diamond(111)–HfNi2Ga interface / ML-r²SCAN / areal energy density of the interface: 3.07 J/m^2
AlP(001)–YCu5 interface / ML-r²SCAN / areal energy density of the interface: 0.34 J/m^2
YRh5 on InAlAs2(110) / ML-r²SCAN / areal energy density of the interface: -0.70 J/m^2
In2AsP(110)–NiGa interface / ML-r²SCAN / areal energy density of the interface: 0.88 J/m^2
Sc on AlSb(001) / ML-r²SCAN / areal energy density of the interface: -1.22 J/m^2
BAs(110)–Ru2Si interface / ML-r²SCAN / areal energy density of the interface: 1.27 J/m^2
Ga2AsP(001)–Au3In interface / ML-r²SCAN / areal energy density of the interface: 0.49 J/m^2
AlGaSb2(110)–Ti3AlC2 interface / ML-r²SCAN / areal energy density of the interface: 0.06 J/m^2
diamond(001)–Ni2Ga3 interface / ML-r²SCAN / areal energy density of the interface: 4.26 J/m^2
ZnTe(001)–Yb interface / ML-r²SCAN / areal energy density of the interface: -3.10 J/m^2
AlN(10-10)–Nb5Sb4 interface / ML-r²SCAN / areal energy density of the interface: 2.29 J/m^2
ZnSe(001)–PtZn interface / ML-r²SCAN / areal energy density of the interface: 1.15 J/m^2
3C-SiC(001)–Mg2Y interface / ML-r²SCAN / areal energy density of the interface: 1.31 J/m^2
Ru2Si on Ge(001) / ML-r²SCAN / areal energy density of the interface: 0.80 J/m^2
InAlP2(001)–YB12 interface / ML-r²SCAN / areal energy density of the interface: 1.30 J/m^2
Si(110)–LuB2 interface, with interfacial S / ML-r²SCAN / areal energy density of the interface: 0.70 J/m^2